Properties predicted by machine learning for materials that may not exist.

When YSnF3 (P21/c) is calculated with ML-r2SCAN, the elastic constant (C44) is 21.4 GPa.
We ran ML-r2SCAN on YPt8Cu3 (R3m) and found that its reflectance (550 nm) is 61.1 %.
When Co₂B(211) grown on Ca₃AsN(110) is calculated with ML-r²SCAN+rVV10, the interface dipole is 2.79 eV.
When TlTiO₅As (Pca2₁) is calculated with ML-r2SCAN, the formation energy with spin-orbit coupling is -2.06 eV/atom.
When Co₂BaO₄ (Pnma) is calculated with ML-r2SCAN, the lead of parallel spins over the best other order is -8 meV per magnetic atom.
We ran ML-r2SCAN on Bi2Sr2Hf (P-3m1) and found that its states at Fermi level is 0.468 per eV per atom.
When Na2YPuO6 (R3) is calculated with ML-r²SCAN+U and HSE06, the largest thickness coupling k2 is 2.19 %.
When WZr₄Si (P4/mcc) is calculated with ML-r2SCAN, the transverse sound speed is 2.72 km/s.
When Ba8Rh3Au (R-3m) is calculated with ML-r²SCAN+rVV10, the colour CIELAB (L*) is 71.4.
When WTa₂O₈(010) (Pna2₁) is calculated with ML-r2SCAN, the estimated gap at face is 1.91 eV.
We ran ML-r2SCAN on La8Gd4In3GaAu2C3 (R-3m) and found that its rms Fermi velocity is 2.02 ×10⁵ m/s.
When Cu₄Ca₈O₁₅ (C2/m) is calculated with ML-r2SCAN, the size of the spin polarisation at Fermi level is 12.3 %.
We ran ML-r2SCAN on CuRh₂Sr (R-3m) and found that its elastic constant (C44) is 19.2 GPa.
When Na3Ta7Zn2O21 (P31m) is calculated with ML-r²SCAN, of the electrons alone, at long wavelengths, the refractive index is 2.18.
We ran ML-r²SCAN+rVV10 on CuCdN₂H₁₂O₆ (R-3) and found that its estimated gap slope with log volume is 0.09 eV.
We ran ML-r2SCAN on Tl2Ba2CuO6 (I4/mmm) and found that its elastic constant (C13) is 54 GPa.
When AlLa₇P₈ (F-43m) is calculated with ML-r²SCAN+rVV10 and r²SCAN, the largest clamped film e31f is 0.257 C/m².
When MgCo2Ir3 (P4/mmm) is calculated with ML-r2SCAN, the magnon bandwidth is 514 meV.
We ran ML-r2SCAN on AuAg₄Ba₁₀ (P6₃/mmc) and found that its mean sound speed is 1.29 km/s.
When MgSc₂LaB (P4/mmm) is calculated with ML-r2SCAN, the hydrostatic bulk modulus is 58 GPa.
When PdRh₂Zr₃ (P4/mmm) is calculated with ML-PBEsol, the Young's modulus is 66 GPa.
We ran ML-r²SCAN and r²SCAN+rVV10 on Tl₃PS₄ (thallium tetrathiophosphate) (P-1) and found that its highest polar longitudinal frequency is 558 cm-1.
We ran ML-r²SCAN+rVV10 on InLiS2 (R-3m) and found that its elastic constant (C33) is 100 GPa.
When AlEr₅Sc₂ (Amm2) is calculated with ML-r2SCAN, the states at the Fermi level is 0.93 per eV per atom.
We ran ML-r2SCAN on TcK₂H₉ (P-62m) and found that its hole mass (in the ab plane) is 12.8 m_e.
When Al₂Ca₉Te₃O₂₁ (P-1) is calculated with ML-r²SCAN shifted to the HSE06 gap, the birefringence at long wavelengths is 0.0141.
We ran ML-r2SCAN on Pt₁₂Fe₂Mg₅Y₅ (P3m1) and found that its states at Fermi level is 0.414 per eV per atom.
We ran ML-r2SCAN on O3ZnCo3 (R-3m) and found that its daylight through a 10 nm film is 53.3 %.
We ran ML-r²SCAN+rVV10 on Al₂Mg₂Te₅ (P-3m1) and found that its Poisson ratio is 0.264.
We ran ML-HSE06 on Ni₃Sm₂O₈Se₂ (Pnnm) (remark: 4f levels left out) and found that its estimated least direct gap with spin-orbit coupling is 3.41 eV.
We ran ML-r2SCAN on Ir₂NiGa₄TiMg₃Dy (P4mm) and found that its unscreened plasma energy of free electrons is 3.58 eV.
We ran ML-r2SCAN on V₄Am₃Sr₇Ba₂O₂₄ (R3m) and found that its cohesive energy with spin-orbit coupling is 5.84 eV/atom.